Surrogate-model predictions for known or invented materials (not simulated directly).

* gadolinium barium iridium oxide (Gd2BaIrO6) [P2_1/c]: ML-r²SCAN C66 56.7 GPa
* Rb6Si10O23 [Amm2]: ML-r²SCAN C66 30.8 GPa
* Ni4Sb2Pd7Rh7 [I4/mmm]: ML-r²SCAN C66 60.4 GPa
* lanthanum manganese carbide (LaMn2C3) [Cmcm]: ML-r²SCAN C66 57.0 GPa
* Ba2La2Si2O9 [P21/c]: ML-r²SCAN C66 40.8 GPa
* Mn-Ga-Ir-Pb compound MnGa5Ir6Pb3 [Pnma]: ML-r²SCAN C66 55.0 GPa
* lanthanum silver silicide (LaAgSi) [Imm2]: ML-r²SCAN C66 41.9 GPa
* GeSb2Se5 [P1]: ML-r²SCAN+rVV10 C66 6.9 GPa
* strontium lutetium scandium oxide (Sr5Lu2Sc3O10) [C2/m]: ML-r²SCAN C66 75.4 GPa
* Zr3PbC2Bi [P2/m]: ML-r²SCAN C66 66.3 GPa
* PdC10Ge2H10Cl2 [P-1]: ML-r²SCAN+rVV10 C66 10.0 GPa
* Mg6TiNi5GeRh [Cmmm]: ML-r²SCAN C66 40.2 GPa